Estimated by a model fitted to DFT

According to surrogate hybrid DFT (HSE06), S incorporated on the O sublattice next to Mg incorporated on the Zr sublattice in monoclinic zirconium(IV) oxide (P2$_1$/c) has a pair binding energy ((Mg$_\text{Zr}$-S$_\text{O}$)$^{0}$ from Mg$_\text{Zr}^{-2}$ + S$_\text{O}^{+2}$, energy released on pairing) of 1.92 eV.
According to surrogate hybrid DFT (HSE06), a Cu interstitial next to Si incorporated on the O sublattice in m-hafnium(IV) oxide has a pair binding energy ((Si$_\text{O}$-Cu$_\text{i}$)$^{-1}$ from Si$_\text{O}^{-2}$ + Cu$_\text{i}^{+1}$, energy released on pairing) of 1.77 eV.
At the surrogate hybrid DFT (HSE06) level, Cl incorporated on the C sublattice next to Be incorporated on the C sublattice in 4H-carborundum shows a pair binding energy (neutral defects, energy released on pairing) of 4.62 eV.
According to ML-estimated hybrid DFT (HSE06), Be incorporated on the Al sublattice next to Ba incorporated on the Al sublattice in alpha-aluminum(III) oxide (R-3c) has a pair binding energy (Fermi level in the middle of the gap, energy released on pairing) of 0.08 eV.